Estimates, from a fitted model

Columns: ML-estimated band gap [electron volts]; ML-estimated shear modulus μ [GPa]
Sr2NiSO6 4.07, 43.7
KRbGe2O5 4.85, 22.8
Eu2TeO5 2.83, 43.2
Ca0.92Sr0.08Nb2O6 3.83, 63
CsV2I3O13 2.27, 18.9
CeHS 1.65, 48.5
K18Mg2Mn3In2Te17 2.26, 8.1
CsAgZrSe3 1.13, 17.1
B4H24C36S2 2.21, 4.93
Sr3BaIrO6 0.86, 47.6
Pr3Zn2SiCl3O7 5.02, 37.6
KPd2BiO6 1.34, 38.9
CsGeB3O6.65Te0.35 4.57, 33.1
Ba3Ga0.9Al0.1S4Br 3.64, 21.5
WSe0.5S1.5 1.95, 42.2
AgCdAlSe3 2.12, 16.9